Q: What does ML-HSE06 give for monoclinic PtSeS (C2/m, No. 12)?
A: The ε∞ is 12.

Q: What does ML-r²SCANh give for triclinic HTaWO₆ (P1, No. 1)?
A: The ε∞ is 4.4.

Q: What does ML-r²SCAN give for zircon-type NdVO₄?
A: The electronic dielectric permittivity εel (r2SCAN meta-GGA) is 3.9.

Task: estimate the ML-HSE06 result for trigonal Li₃LaP₂ (P3̄m1, No. 164).
Answer: ε∞ 9

Q: What does ML-r²SCAN give for monoclinic Si₆O₉N₂ (P2₁, No. 4)?
A: The electronic dielectric permittivity εel (r2SCAN meta-GGA) is 2.5.

Task: estimate the ML-r²SCAN result for Ca6Zn6Br3N7 (I4/m).
Answer: electronic dielectric permittivity εel (r2SCAN meta-GGA) 5.4

Task: estimate the ML-r²SCAN result for tetragonal Na₂Sn(BO₃)₂ (I4/m, No. 87).
Answer: ε∞ 2.8

Q: What does ML-r²SCAN give for monoclinic AgPbI₃ (P2₁/m, No. 11)?
A: The electronic dielectric permittivity εel (r2SCAN meta-GGA) is 5.6.

Q: What does ML-HSE06 give for orthorhombic Ca₄NCl₅ (Immm, No. 71)?
A: The ε∞ is 3.1.

Task: estimate the ML-HSE06 result for stillwellite (CeSiBO₅) (P3₁, No. 144).
Answer: ε∞ 3.2

Task: estimate the ML-HSE06, on the structure from r²SCAN+rVV10 result for cubic ordered GaSb₀.₇₅P₀.₂₅ (P4̄3m, No. 215).
Answer: high-frequency dielectric constant (HSE06) 13

Q: What does ML-r²SCAN give for tetragonal Hf₃CS₄ (I4₁22, No. 98)?
A: The electronic dielectric permittivity εel (r2SCAN meta-GGA) is 10.

Q: What does ML-HSE06 give for tetragonal Al₂Zn₆BN₃O₆ (P4mm, No. 99)?
A: The ε∞ is 3.8.

Q: What does ML-HSE06 give for monoclinic Li₄Zr₃O₈ (P2/c, No. 13)?
A: The ε∞ is 3.6.

Q: What does ML-r²SCAN give for tetragonal BaCdSn₂P₄ (I4̄, No. 82)?
A: The ε∞ is 11.

Q: What does ML-HSE06 give for Rb6Sn2O3Br4 (P-3m1)?
A: The ε∞ is 3.0.